Approximate values: calculated results with some random noise added.

The approximate r2SCAN+rVV10 with HSE06 band edges conduction-band edge of GaP above that of YScO3 for a cubic GaP (110)/orthorhombic perovskite YScO3 (100) junction is -0.85 eV.
For a rhombohedral GeSb2Te4 (0001)/orthorhombic Ba2ZnSb2 (010) junction, the conduction-band edge of GeSb2Te4 above that of Ba2ZnSb2 at the approximate r2SCAN+rVV10 with HSE06 band edges level of theory is about -0.39 eV.
Density functional theory with approximate r2SCAN+rVV10 with HSE06 band edges puts the conduction-band edge of AgInS2 above that of MoSe2 for a tetragonal AgInS2 (101)/hexagonal MoSe2 (0001) junction at about -0.53 eV.
Applied to a rhombohedral Ca2AsI (10-14)/cubic RbAu (110) junction, approximate r2SCAN+rVV10 with HSE06 band edges gives the conduction-band edge of Ca2AsI above that of RbAu as 1.1 eV.
Next is a hexagonal MgTe (10-10)/tetragonal MgF2 (100) junction, where approximate r2SCAN+rVV10 with HSE06 band edges puts the conduction-band edge of MgTe above that of MgF2 at -1.28 eV.
Note on a cubic CoAl2O4 (100)/cubic GeTe (100) junction: conduction-band edge of CoAl2O4 above that of GeTe with approximate r2SCAN+rVV10 with HSE06 band edges is 1.83 eV.
Here the conduction-band edge of PtS2 above that of BaAu2O4 for a trigonal PtS2 (0001)/tetragonal BaAu2O4 (100) junction is given by approximate r2SCAN+rVV10 with HSE06 band edges as about -0.74 eV.
Note on a rhombohedral CrCl3 (0001)/antifluorite Na2O (111) junction: conduction-band edge of CrCl3 above that of Na2O with approximate r2SCAN+rVV10 with HSE06 band edges is -1.86 eV.
In this work, the conduction-band edge of HfS3 above that of ThCu2P2 for P21/m HfS3(001) on P-3m1 ThCu2P2(0001) at the approximate r2SCAN+rVV10 with HSE06 band edges level is 0.73 eV.
Estimated conduction-band edge of AgInS2 above that of ZnCl2 for I-42d AgInS2(101) on Pna21 ZnCl2(010) (approximate r2SCAN+rVV10 with HSE06 band edges): about -2.15 eV.
In the approximate r2SCAN+rVV10 with HSE06 band edges description of a cubic C (111)/rhombohedral Y6WO12 (10-11) junction, the conduction-band edge of C above that of Y6WO12 is about 3.4 eV.
Question: For a monoclinic SrBiO3 (010)/orthorhombic SrZrO3 (001) junction, what is the conduction-band edge of SrBiO3 above that of SrZrO3 in approximate r2SCAN+rVV10 with HSE06 band edges? Answer: about -2.3 eV.
The entry for Cm ScAl3N4(010) [wurtzite (11-20)] on P-3m1 Tm2O2S(0001) (remark: 4f levels left out) records the approximate r2SCAN+rVV10 with HSE06 band edges conduction-band edge of ScAl3N4 above that of Tm2O2S as 0.26 eV.
The short answer is that the approximate r2SCAN+rVV10 with HSE06 band edges conduction-band edge of RbErO2 above that of GdTaO4 for a rhombohedral RbErO2 (10-14)/M'-type GdTaO4 (010) junction (remark: 4f levels left out) is 1.2 eV.
In the case of an orthorhombic InBr (010)/cubic PbS (100) junction, the conduction-band edge of InBr above that of PbS from approximate r2SCAN+rVV10 with HSE06 band edges is 0.74 eV.
